crystal	functional	remark	electron injection barrier [eV]
Ti2N on GaN(000-1)	ML-r2SCAN with HSE06 band edges	this method failed a lab check	0.76
YNi/CdZnTe2(001) interface	ML-r2SCAN with HSE06 band edges	this method failed a lab check	0.32
Ti3Ga/BeTe(001) interface	ML-r2SCAN with HSE06 band edges	this method failed a lab check	1.75
HfN/Si(111) interface, with Mg segregation	ML-r2SCAN with HSE06 band edges	this method failed a lab check	0.50
ZrCu5 on BeTe(001)	ML-r2SCAN with HSE06 band edges	this method failed a lab check	1.77
VNi3 on BP(001)	ML-r2SCAN with HSE06 band edges	this method failed a lab check	1.25
Yb3Ge5 on GaP(001)	ML-r2SCAN with HSE06 band edges	this method failed a lab check	0.82
YAu/AlGaSb2(001) interface	ML-r2SCAN with HSE06 band edges	this method failed a lab check	0.19
W2B on Si(111), with segregated Te	ML-r2SCAN with HSE06 band edges	this method failed a lab check	0.30
Mo8P5 on H-terminated diamond(110)	ML-r2SCAN with HSE06 band edges	this method failed a lab check	4.91
V2C on CdTe(001)	ML-r2SCAN with HSE06 band edges	this method failed a lab check	0.35
MgAu on diamond(001)	ML-r2SCAN with HSE06 band edges	this method failed a lab check	4.56
Ta2Co on AlN(000-1)	ML-r2SCAN with HSE06 band edges	this method failed a lab check	2.37
ZrZn2/AlN(0001) interface	ML-r2SCAN with HSE06 band edges	this method failed a lab check	2.36
ScPd2Ga/CdS(10-10) interface	ML-r2SCAN with HSE06 band edges	this method failed a lab check	0.01
ScNiSi/β-Ga2O3(100) interface	ML-r2SCAN with HSE06 band edges	this method failed a lab check	0.07
Nb3Ga/CdSe(000-1) interface	ML-r2SCAN with HSE06 band edges	this method failed a lab check	0.23
TiCr2 on InAlP2(001)	ML-r2SCAN with HSE06 band edges	this method failed a lab check	1.00
Cr3Ge/6H-SiC(0001) interface	ML-r2SCAN with HSE06 band edges	this method failed a lab check	0.88
BaGe/InP(001) interface	ML-r2SCAN with HSE06 band edges	this method failed a lab check	0.11
TiAl3 on SiGe(001)	ML-r2SCAN with HSE06 band edges	this method failed a lab check	0.49
ScZn12/Ga2AsSb(110) interface	ML-r2SCAN with HSE06 band edges	this method failed a lab check	0.07
ZrRu/ZnO(000-1) interface	ML-r2SCAN with HSE06 band edges	this method failed a lab check	0.19
Cr3Ge on O-terminated diamond(111)	ML-r2SCAN with HSE06 band edges	this method failed a lab check	2.81
NbPtSi/GaN(10-10) interface	ML-r2SCAN with HSE06 band edges	this method failed a lab check	0.89
V3Pt/4H-SiC(0001) interface	ML-r2SCAN with HSE06 band edges	this method failed a lab check	1.06
Sr5Si3/SiGe(110) interface	ML-r2SCAN with HSE06 band edges	this method failed a lab check	0.73
Fe2B on N-terminated diamond(001)	ML-r2SCAN with HSE06 band edges	this method failed a lab check	3.05
Ti2Ga3 on Si(110)	ML-r2SCAN with HSE06 band edges	this method failed a lab check	0.37
MnSi/ZnO(0001) interface	ML-r2SCAN with HSE06 band edges	this method failed a lab check	-0.52
ScB12/Si(001) interface, with Ba segregation	ML-r2SCAN with HSE06 band edges	this method failed a lab check	0.19
ScPt3 on SiGe(001)	ML-r2SCAN with HSE06 band edges	this method failed a lab check	0.67